## ScNaTe2 (10-14) surface [R-3m]
ML-r²SCAN results
ionization energy: 4.96 eV

## PbCeTeO6 (110) surface [P4_2nm]
ML-r²SCAN+U results
ionization energy: 6.39 eV

## Ruddlesden-Popper MnSr2O4 (001) surface
ML-r²SCAN results
ionization energy: 3.68 eV

## V6KSe8 (010) surface [P1]
ML-r²SCAN+rVV10 results
ionization energy: 4.53 eV

## Be5I2O12 (0001) surface [P312]
ML-r²SCAN results
ionization energy: 8.01 eV

## Li4TeO5 (010) surface [P-1]
ML-r²SCAN results
ionization energy: 6.26 eV

## TaScO4 (101) surface [I4_1/a]
ML-r²SCAN results
ionization energy: 6.68 eV

## Cs6InGaSb4 [P21/m], (101) surface
ML-r²SCAN results
ionization energy: 2.48 eV

## Mg5O2(PO4)2 [P-1], (110) surface
ML-r²SCAN+U results
ionization energy: 6.32 eV

## Be2Lu2GeO7 (100) surface [P-42_1m]
ML-r²SCAN results
ionization energy: 6.35 eV

## Na2CdO4C (201) surface [Pmma]
ML-r²SCAN+rVV10 results
ionization energy: 4.78 eV

## Zn9Ge2S8 [R3m], (01-12) surface
ML-r²SCAN results
ionization energy: 5.29 eV

## GaAlAsP (102) surface [I2_12_12_1]
ML-r²SCAN results
ionization energy: 5.59 eV

## Zn3Cu2O4 (001) surface [I-42m]
ML-r²SCAN results
ionization energy: 4.82 eV

## AlCa2AsO6 (110) surface [P2_1/c]
ML-r²SCAN results
ionization energy: 5.33 eV

## GaAsO4 (001) surface [P4/mmm]
ML-r²SCAN results
ionization energy: 7.78 eV

## CdCl2 [Pbcn], (010) surface
ML-r²SCAN+rVV10 results
ionization energy: 7.93 eV

## Sn2BaO5 (010) surface [Cmcm]
ML-r²SCAN results
ionization energy: 5.51 eV

## Rh8SrK7Rb16Cl48 (20-1) surface [Cm]
ML-r²SCAN results
ionization energy: 4.87 eV

## LiB3O5 (010) surface [Pna2_1]
ML-r²SCAN results
ionization energy: 7.32 eV

## NiMg2B4O10 (111) surface [P2/m]
ML-r²SCAN results
ionization energy: 6.99 eV

## Ca5SeS4 (11-1) surface [C2/m]
ML-r²SCAN results
ionization energy: 5.03 eV

## CoZn3Se4 (001) surface [I-42m]
ML-r²SCAN results
ionization energy: 5.57 eV

## C16H10N4O4 (10-1) surface [P-1]
ML-r²SCAN+rVV10 results
ionization energy: 5.67 eV

## Cr2BeS4 (001) surface [C2/m]
ML-r²SCAN results
ionization energy: 5.84 eV

## ScNdO3 (121) surface [Pnma]
ML-r²SCAN+U results
remark: 4f levels left out
ionization energy: 6.29 eV

## V2ZnK2O7 (001) surface [P-42_1m]
ML-r²SCAN+U results
ionization energy: 4.58 eV

## MoLaN3 (100) surface [Pna2_1]
ML-r²SCAN results
ionization energy: 5.27 eV

## Ag2Ge2Sb2Se5S (001) surface [Pc]
ML-r²SCAN results
ionization energy: 5.27 eV

## Er2CAt2 (0001) surface [P-3m1]
ML-r²SCAN results
remark: 4f levels left out
ionization energy: 4.84 eV

## B4C (51-2) surface [Cm]
ML-r²SCAN+rVV10 results
ionization energy: 5.50 eV

## Mg3N6Se2 [C2/m], (131) surface
ML-r²SCAN+rVV10 results
ionization energy: 5.42 eV